Within ML-r2SCAN meta-GGA, Sc2Co5C4 (Fmmm) is found to have a d(log moment)/d(log volume) of 4.15.
trigonal LaMgRh$_{2}$Co$_{2}$ (P-3m1) was studied in ML-r2SCAN meta-GGA, where its C$_{abs}$/V of a small sphere in water (400–700 nm) equals 13.9 μm²/μm³.
a P6$_{3}$/mmc Ta$_{2}$AlC(0001)/Pmn2$_{1}$ Cu$_{2}$MgSiS$_{4}$(110) stack was studied in ML-r2SCAN+rVV10 with HSE06 band edges (remark: this method failed a lab check), where its φ$_{Bp}$ equals 1.57 eV.
Within ML-r2SCAN meta-GGA, monoclinic Sr$_{3}$In$_{2}$O$_{4}$S$_{2}$ (P2$_{1}$) is found to have an average elastic wave velocity v$_{m}$ of 2.65 km/s.